Estimates for ideal, clean interfaces

{"formula": "orthorhombic BaMgF₄ (010) covered by cubic ScPt₃ (100)", "xc": "estimated r²SCAN+rVV10", "remark": "this method failed a lab check: work of separation", "work of separation [J/m2]": 0.98}
{"formula": "orthorhombic PtSi (101) covered by tetragonal VNi₃ (112)", "xc": "estimated r²SCAN+rVV10", "work of separation [J/m2]": 3.87}
{"formula": "tetragonal BaTiO₃ (100) covered by tetragonal MnPt (101)", "xc": "estimated r²SCAN+rVV10", "remark": "this method failed a lab check: work of separation", "work of separation [J/m2]": 1.59}
{"formula": "rhombohedral Al₂O₃ (011̄2) covered by orthorhombic FeP₂ (010)", "xc": "estimated r²SCAN+rVV10", "work of separation [J/m2]": 0.88}